Surrogate-model predictions

We ran ML-r²SCAN+rVV10 on the Ni₃C(01-12)/FeP₂(001) interface (remark: this method failed a lab check: work of separation) and found that its work of separation per unit area is 3.8 J m⁻².
We ran ML-r²SCAN+rVV10 on the WTe₂(001)/CdTe(110) interface (remark: this method failed a lab check: work of separation) and found that its work of separation per unit area is 0.2 J m⁻².
When Pbam Ru5Si3(110) on Pn-3m Ag2O(110) is calculated with ML-r²SCAN+rVV10 (remark: this method failed a lab check: work of separation), the work of separation per unit area is 2.8 J m⁻².
We ran ML-r²SCAN+rVV10 on Pm-3m ScPt3(110) on Fm-3m CaO(100) (remark: this method failed a lab check: work of separation) and found that its work of separation per unit area is 1.2 J m⁻².